Estimates for ideal, clean interfaces

We ran ML-predicted r2SCAN+rVV10 on Y3Ge5 (010) on ScSi (010) and found that its work per unit area to separate the interface into two free surfaces is 1.61 J/m2. When Sc3InN (100) on hexagonal MoTe2 (0001) is calculated with ML-predicted r2SCAN+rVV10 (remark: this method failed a lab check: work of separation), the work per unit area to separate the interface into two free surfaces is 0.96 J/m2.